# Properties predicted by machine learning (not calculations)

Compound  Functional  Remark  Result
rhombohedral NaInSe2(10-14)/cubic InAs(110) heterojunction  ML-r2SCAN+rVV10 with HSE06 band edges  -  hole barrier from NaInSe2 into InAs -1.14 eV
rhombohedral Bi2Te2Se(0001)/cubic GaAs(110) heterojunction  ML-r2SCAN+rVV10 with HSE06 band edges  -  hole barrier from Bi2Te2Se into GaAs -0.36 eV
tetragonal MgF2(110)/zircon-type HfSiO4(101) heterojunction  ML-r2SCAN+rVV10 with HSE06 band edges  -  hole barrier from MgF2 into HfSiO4 -2.89 eV
F-43m ZnS(110) on Pm-3m BaZrO3(100)  ML-r2SCAN+rVV10 with HSE06 band edges  -  hole barrier from ZnS into BaZrO3 0.98 eV
tetragonal MnF2(100)/monoclinic In2Ge2O7(110) heterojunction  ML-r2SCAN+rVV10 with HSE06 band edges  -  hole barrier from MnF2 into In2Ge2O7 1.41 eV
tetragonal CuAlSe2(101)/rhombohedral NaYS2(10-14) heterojunction  ML-r2SCAN+rVV10 with HSE06 band edges  -  hole barrier from CuAlSe2 into NaYS2 1.09 eV
trigonal SrMg2Sb2(10-11)/orthorhombic GaO2H(100) heterojunction  ML-r2SCAN+rVV10 with HSE06 band edges  -  hole barrier from SrMg2Sb2 into GaO2H 4.82 eV
rhombohedral RbNdSe2(10-14)/hexagonal ZnO(11-20) heterojunction, fit 2  ML-r2SCAN+rVV10 with HSE06 band edges  4f levels left out  hole barrier from RbNdSe2 into ZnO 1.30 eV
tetragonal SnO(001)/cubic InP(110) heterojunction  ML-r2SCAN+rVV10 with HSE06 band edges  -  hole barrier from SnO into InP 0.62 eV
orthorhombic Rh2O3(001)/cubic InP(110) heterojunction  ML-r2SCAN+rVV10 with HSE06 band edges  -  hole barrier from Rh2O3 into InP -0.56 eV
hexagonal Al5C3N(0001)/trigonal BaMg2P2(0001) heterojunction  ML-r2SCAN+rVV10 with HSE06 band edges  -  hole barrier from Al5C3N into BaMg2P2 -0.39 eV
cubic CdTe(111)A/orthorhombic Ag3PSe4(010) heterojunction  ML-r2SCAN+rVV10 with HSE06 band edges  -  hole barrier from CdTe into Ag3PSe4 0.38 eV